Approximate values from a learned model for real and hypothetical materials (not simulated directly).

compound; functional; remark; Schottky barrier to the conduction band [eV]
RhO2/In2AsP(001) stack; ML-r²SCAN with HSE06 band edges; this method failed a lab check; 0.15
Hf2Ga/InAlAs2(110) stack; ML-r²SCAN with HSE06 band edges; this method failed a lab check; 0.37
CrSi on Si(111); ML-r²SCAN with HSE06 band edges; this method failed a lab check; 0.49
RhPb/diamond(110) stack; ML-r²SCAN with HSE06 band edges; this method failed a lab check; 4.09
ReO3/Ge(110) stack; ML-r²SCAN with HSE06 band edges; this method failed a lab check; 0.50
FeB4 on SiGe(110); ML-r²SCAN with HSE06 band edges; this method failed a lab check; 0.65
Ta2Co/GaP(110) stack; ML-r²SCAN with HSE06 band edges; this method failed a lab check; 1.16
CuGa2/c-BN(001) stack; ML-r²SCAN with HSE06 band edges; this method failed a lab check; 3.14
MgGa2/c-BN(110) stack; ML-r²SCAN with HSE06 band edges; this method failed a lab check; 2.28
PtGa2/SiGe(110) stack; ML-r²SCAN with HSE06 band edges; this method failed a lab check; 0.84
LaSe/diamond(111) stack; ML-r²SCAN with HSE06 band edges; this method failed a lab check; 3.91
Pd3Sn on c-BN(110); ML-r²SCAN with HSE06 band edges; this method failed a lab check; 2.54
IrO2/SiGe(110) stack; ML-r²SCAN with HSE06 band edges; this method failed a lab check; 0.64
TaC on AlGaN2(10-10); ML-r²SCAN with HSE06 band edges; this method failed a lab check; 1.46
VRh3 on AlGaN2(0001); ML-r²SCAN with HSE06 band edges; this method failed a lab check; 2.36
ZrC on ZnO(000-1); ML-r²SCAN with HSE06 band edges; this method failed a lab check; 0.07